Predictions of a model fitted to DFT for materials that may not exist (not first-principles results).

Ti<sub>3</sub>MoAl<sub>2</sub> intermetallic (P-3m1) by ML-GGA-PBEsol → resistivity at 300 K 64 μΩ cm
Ir2PtC3 (Pnma), (010) surface by ML-GGA-PBEsol → work function 5.21 eV
Zn3BeSe4 (P-43m), Li on Zn's site by an ML model of the study of a defect (r2SCAN, against HSE06's band edges) (remark: further charges may be stable) → defect's formation energy in mid-gap, under the growth that favours it -0.27 eV
BaSrMn8Ni6O24 (P-1) by ML-r2SCAN+U (remark: without LO-TO splitting) → top optical phonon 699 cm⁻¹
amorphous SiO<sub>2</sub>–HfO<sub>2</sub> dielectric stack incorporating a layer of Ac–Al–O with cation fractions of 50% Ac and 50% Al by ML-r²SCAN (remark: a learned potential made the glass; this method failed a lab check; the HfO2 is largely crystalline) → threshold shift -0.337 V
ZrC on InP(110) by ML-r²SCAN → interface energy 0.25 J/m²
BaAc4P4S (R-3m) by ML-r2SCAN+rVV10 → mean electron mass 0.29 electron masses
magnesium germanium nitride(101) surface (I-42d), from the bulk band edges by ML-r²SCAN → ionization potential 5.12 eV
zinc tin diphosphide (I-42d), manganese incorporated on the tin sublattice (MnSn), Δμ at the growth limit of lowest defect ΔH<sub>f</sub> by ML-r2SCAN with HSE06 band edges (remark: further charges may be stable) → formation energy with Fermi level in mid gap 0.94 eV
Ir3Ru on amorphous HfO2 by ML-r²SCAN (remark: a learned potential made the glass; this method failed a lab check) → effective work function 4.66 eV
rubidium silver sulfide Rb<sub>2</sub>Ag<sub>4</sub>S<sub>3</sub> (C2/m), neutral silver vacancy (VAg), Ag-rich conditions by ML-r²SCAN → defect formation energy 0.22 eV
strontium indium phosphide SrIn<sub>2</sub>P<sub>2</sub> (R-3m) by ML-r2SCAN and r2SCAN+rVV10 → static permittivity 15.9
V<sub>3</sub>B<sub>2</sub>/ZnTe(001) stack by ML-r2SCAN with HSE06 band edges (remark: this method failed a lab check) → electron barrier 1.32 eV
Nb<sub>3</sub>Sn(100) [Pm-3n]/Na<sub>3</sub>AgTe<sub>2</sub>(001) [Ibam] interface by ML-r2SCAN+rVV10 (remark: this method failed a lab check) → work of separation 1.14 J/m²
bismuthyl fluoride (I-4) by ML-r²SCAN → energy of formation -1.87 eV per atom
NaBr(100) [Fm-3m]/CrB(111) [Cmcm] interface by ML-r2SCAN+rVV10 (remark: this method failed a lab check) → work of separation 0.48 J/m²
MgCoGe<sub>2</sub>O<sub>6</sub> (P2<sub>1</sub>/c) by ML-r2SCAN+U → predicted band gap 2.70 eV
carborundum (R3m), aluminum incorporated on the carbon sublattice (AlC), Δμ at the growth limit of lowest defect ΔH<sub>f</sub> by ML-r2SCAN with HSE06 band edges (remark: further charges may be stable) → formation energy with Fermi level in mid gap 7.35 eV
NaTaO<sub>3</sub>/CaTiO<sub>3</sub> heterojunction on SrTiO<sub>3</sub>(001) by an ML model of a dielectric-dependent hybrid + SOC (remark: this method failed a lab check) → hole barrier from the first layer into the second -0.38 eV
GaCrSiO<sub>5</sub> (Pnnm) by ML-r2SCANh → energy of formation -2.54 eV per atom
Rb<sub>4</sub>Ta<sub>4</sub>Te<sub>3</sub>SeO<sub>24</sub> (P312) by ML-r²SCAN → predicted band gap 2.80 eV
Cd<sub>x</sub>Mg<sub>1−x</sub>Te (x = 0.5625)/Cd<sub>0.6875</sub>Mg<sub>0.3125</sub>S<sub>0.1875</sub>Te<sub>0.8125</sub> heterojunction on CdTe(001) by ML-HSE06 + SOC (remark: this method failed a lab check) → hole barrier from the first layer into the second -0.06 eV
Ca<sub>4</sub>Mg<sub>6</sub>Se<sub>5</sub>S<sub>5</sub> (C2/c), at 300 kelvin by ML-r2SCAN+rVV10 → isotopically pure lattice thermal conductivity 3.8 W/(m K)
C<sub>13</sub>H<sub>13</sub>NO<sub>3</sub>S (P-1) by ML-r2SCAN+rVV10 → predicted band gap 3.16 eV
C4H5N3O5 (Cmc21) by ML-r2SCAN+rVV10 → shear modulus 8.9 GPa
chlorine in aluminum at 850 K by ML-r²SCAN → free energy of segregation to grain boundaries -1.39 eV
PbZr<sub>x</sub>Ti<sub>1−x</sub>O<sub>3</sub> (x = 0.5)/KTa<sub>x</sub>Sb<sub>1−x</sub>O<sub>3</sub> (x = 0.25) heterojunction on SrZrO<sub>3</sub>(001) by an ML model of a dielectric-dependent hybrid + SOC (remark: this method failed a lab check) → electron barrier from the first layer into the second -1.88 eV
W(110) [Im-3m]/In<sub>4</sub>Sn<sub>3</sub>O<sub>12</sub>(01-1) [P-1] contact by ML-r2SCAN+rVV10 with HSE06 band edges (remark: this method failed a lab check) → electron barrier -0.62 eV
gadolinium palladium phosphide GdPdP (P6<sub>3</sub>/mmc), (0001) face by ML-GGA-PBEsol → surface energy 1.60 J/m²
YPt2 on Si(111), with segregated N by ML-r2SCAN with HSE06 band edges (remark: this method failed a lab check) → electron barrier 0.62 eV
Nb3V2PbS9 (C2/m) by ML-r²SCAN → predicted band gap 0.00 eV
barium strontium oxide Ba<sub>3</sub>SrO<sub>4</sub> (Cmmm), iodine incorporated on the oxygen sublattice (IO), Δμ at the growth limit of lowest defect ΔH<sub>f</sub> by ML-r2SCAN with HSE06 band edges (remark: further charges may be stable) → formation energy with Fermi level in mid gap 0.67 eV